Estimated by a model fitted to DFT

With ML-HSE06, we obtain for Li in place of one Al atom next to Mg on the Al site in θ-Al2O3 a fixed-charge binding energy for Li_Al(0) + Mg_Al(-1) → Li_Al–Mg_Al(-1) of 0.29 eV.
With surrogate HSE06, we obtain for the C_Ge-Be_i complex in quartz-type GeO2 a binding energy of the pair in charge state +2 of 1.07 eV.
With surrogate hybrid DFT (HSE06), we obtain for Sb on Al's site next to interstitial vanadium (V, which isn't a vacancy) in wurtzite AlN (space group P63mc) a binding energy (positive if they attract) (Sb_Al(+2) + vanadium_i(+2) → Sb_Al–vanadium_i(+4)) of -1.68 eV.
Calculations on the Li_i-N_i pair in β-Ga2O3 with ML-predicted HSE06 yield a pair binding energy (Li_i(+1) + N_i(+1) → Li_i–N_i(+2)) of -0.11 eV.
With surrogate HSE06, we obtain for a Cu interstitial next to interstitial F in monoclinic HfO2 a defect-pair binding energy for Cu_i(+1) + F_i(-1) → Cu_i–F_i(0) of 0.64 eV.
Calculations on the first-neighbour pair formed by the Cu-on-Ga substitution and one P atom in place of a host N atom in wurtzite GaN with ML-predicted HSE06 yield an energy released by the reaction Cu_Ga(-1) + P_N(0) → Cu_Ga–P_N(-1) of 0.8 eV.
With surrogate HSE06, we obtain for the Cl_i-Na_i pair in CaF2 (space group Fm-3m) a neutral complex dissociation energy of 5.48 eV.
Calculations on Sb on Si's site next to interstitial Li in c-Si with ML-predicted HSE06 yield a binding energy (positive if they attract) (Sb_Si(+1) + Li_i(+1) + 2 e⁻ → Sb_Si–Li_i(0)) of -0.1 eV.